Estimated by a model fitted to DFT

| Crystal | Method | Remark | W_sep [J/m^2] |
|---|---|---|---|
| TbZn(110)/HgPo(100) | surrogate r2SCAN+rVV10 | - | 1.88 |
| ZrC(100)/SiO2(001) (I-42d) | surrogate r2SCAN+rVV10 | this method failed a lab check: work of separation | 2.93 |
| Fm-3m Rh(100) on R-3m NaN3(01-12) | surrogate r2SCAN+rVV10 | this method failed a lab check: work of separation | 0.91 |
| Co2FeAl(100)/ScAuSn(100) | surrogate r2SCAN+rVV10 | this method failed a lab check: work of separation | 3.18 |
| Pb(111) on La-ended La2SiO5(010) (X1 oxyorthosilicate structure) | surrogate r2SCAN+rVV10 | this method failed a lab check: a work of adhesion's change between two substrates | 0.59 |
| Ba2OTe(001)/SrF2(111) | surrogate r2SCAN+rVV10 | - | 0.28 |
| PrHg(110)/Ru5Si3(010) | surrogate r2SCAN+rVV10 | - | 3.43 |
| P4/mmm TiAlN2(001) [rock salt (100)] on F-43m GaN(110) | surrogate r2SCAN+rVV10 | this method failed a lab check: work of separation | 2.26 |
| I-42d CdGeAs2(110) on I41/amd ThCl4(101) | surrogate r2SCAN+rVV10 | - | 0.34 |
| FeAl3Si2(110)/YCo5(11-21) | surrogate r2SCAN+rVV10 | - | 4.14 |
| Fm-3m TiC(100) on Pn-3m Ag2O(100) | surrogate r2SCAN+rVV10 | this method failed a lab check: work of separation | 2.16 |
| HoS(100)/Ir3Si(110) | surrogate r2SCAN+rVV10 | - | 3.04 |
| Ni3Sn4(20-1)/MgTe2(110) | surrogate r2SCAN+rVV10 | this method failed a lab check: work of separation | 1.41 |
| VIr3(110)/MgCl2(0001) | surrogate r2SCAN+rVV10 | this method failed a lab check: work of separation | 0.39 |
| MoGe2(001)/Nb2GaC(10-10) | surrogate r2SCAN+rVV10 | - | 2.67 |
| Pt(111) on Mo2N(001) (anti-anatase structure) | surrogate r2SCAN+rVV10 | this method has passed no lab check, and failed one on pairs that react | 3.97 |